Surrogate-model predictions

estimated r2SCAN+rVV10 predicts that the cubic NbN(100)/hexagonal Sr(0001) interface has a work of interfacial separation of 1.21 J/m².

estimated r2SCAN+rVV10 predicts that Au(001) on ZrO2(101) (tetragonal zirconia structure) (remark: this method failed a lab check: a work of adhesion's change between two substrates) has a work of separation (WoS) of 0.73 J/m².

estimated r2SCAN+rVV10 predicts that P4/nmm Ta2Se(001) on Fm-3m ScB12(100) has a work of interfacial separation of 0.57 J/m².

estimated r2SCAN+rVV10 gives F-43m CdTe(111)B on P-3m1 CaMg2Bi2(0001) a work of interfacial separation of 0.92 J/m².

estimated r2SCAN+rVV10 gives Pmmn Ag3Sn(100) on P-3m1 SrMg2N2(0001) (remark: this method failed a lab check: work of separation) a work of interfacial separation of 1.01 J/m².

estimated r2SCAN+rVV10 predicts that the hexagonal CuS(0001)/orthorhombic Y4C5(010) interface has a work of interfacial separation of 3.96 J/m².

estimated r2SCAN+rVV10 gives the hexagonal WC(10-10)/hexagonal Re(0001) interface a work of interfacial separation of 5.65 J/m².

estimated r2SCAN+rVV10 gives Pm-3m CoGa(110) on P-421c Pd4Se(100) a work of interfacial separation of 3.38 J/m².

estimated r2SCAN+rVV10 predicts that the B1 KF(100)/orthorhombic Rb2Se3(010) interface has a work of interfacial separation of 0.26 J/m².

estimated r2SCAN+rVV10 predicts that Pt3Sn(111) on TaSi2(10−11) (C40 structure) (remark: this method has passed no lab check, and failed one on pairs that react) has a work of separation (WoS) of 3.47 J/m².

estimated r2SCAN+rVV10 predicts that I4/mcm CuAl2(211) on C2/m Pt3Si(11-1) has a work of interfacial separation of 3.56 J/m².

estimated r2SCAN+rVV10 gives the high-temperature BaSiO3(001)/cubic GaN(110) interface a work of interfacial separation of 1.32 J/m².